Machine-learning estimates for materials that may not exist (not simulated directly)

Calculations on a neutral hafnium monovacancy (V_Hf) in Mg2Hf3O8 (P63mc) (Hf-rich regime) with ML-r2SCAN yield a formation energy of 15.47 eV.
Calculations on Ta2InPd3 (P-62m) with ML-r2SCAN yield an αV/3 at 300 K of 9.9 10⁻⁶/K.
With ML-r2SCAN+rVV10, we obtain for the (20-3) surface of SrCa5Br12 (C2/m) a surface energy per unit area of 0.24 J m⁻².
With ML-HSE06 + SOC, we obtain for Hg0.375Cd0.625S0.5625Te0.4375/Hg0.4375Mg0.5625S0.1875Se0.8125 on a (001) InP substrate (remark: this method failed a lab check) a valence-band edge of Hg0.375Cd0.625S0.5625Te0.4375 above that of Hg0.4375Mg0.5625S0.1875Se0.8125 of 0.75 eV.
Calculations on the nickel interstitial (Ni_i) in SrCaMnS3 (Pnma) with an ML model of the study of a defect (r2SCAN, against HSE06's band edges) (remark: further charges may be stable) yield an energy of formation of the defect with the Fermi energy at the gap centre, in the growth limit that favours it of 1.62 eV.
Calculations on Er on In's site in CdIn2SiAs4 (I-42m) with an ML model of the study of a defect (r2SCAN+rVV10, against HSE06's band edges) (remark: further charges may be stable) yield an energy of formation of the defect with the Fermi energy at the gap centre, in the growth limit that favours it of 1.64 eV.
With ML-r2SCAN+U, we obtain for ZnNi3Pd2F12 (C2/c) an estimated energy band gap of 1.70 eV.
Calculations on crystalline Ag3Cu on a zirconia substrate, with 7 O/nm² at the interface with ML-r2SCAN (remark: a learned potential made the glass) yield an unrelaxed work of adhesion of 3.01 J m⁻².
Calculations on the Pt3In/cadmium selenide (000-1) interface with ML-r2SCAN yield an energy per unit interface area of 0.73 J m⁻².
Calculations on O migration by the vacancy mechanism in In2Ga3CoNi3O12 (R3m) (charge: -2, path: the easiest) with ML-r2SCAN on a learned potential's paths yield a migration energy barrier of 1.28 eV.
Calculations on aluminum(001) in contact with potassium bromide (001) with ML-r2SCAN+rVV10 with HSE06 band edges yield an n-SBH of 2.84 eV.
With ML-r2SCAN, we obtain for SrNi5Ge2 (Immm) an estimated energy band gap of 0.00 eV.